Machine-learning estimates, not calculations

Within ML-predicted HSE06, Ag substituting for Zr complexed with a Be interstitial defect in m-zirconia is found to have an E_bind (positive if bound) for Ag_{Zr}^+ + Be_{i}^2+ ⇌ (Ag_{Zr}-Be_{i})^3+ of 0.09 eV.
La substituting for Ga complexed with Sn substituting for Ga in β-gallium oxide in C2/m was studied in estimated HSE06, where its E_bind (positive if bound) for La_{Ga}^0 + Sn_{Ga}^+ ⇌ (La_{Ga}-Sn_{Ga})^+ equals -0.02 eV.
Within ML-predicted HSE06, F substituting for C complexed with a Li interstitial defect in 4H-silicon carbide is found to have an E_bind (positive if bound) for F_{C}^3+ + Li_{i}^+ ⇌ (F_{C}-Li_{i})^4+ of -1.04 eV.
Within ML-HSE06, a Be substitutional complexed with a Cl interstitial defect in diamond cubic silicon in Fd-3m is found to have an E_bind (positive if bound) for neutral defects of 2.62 eV.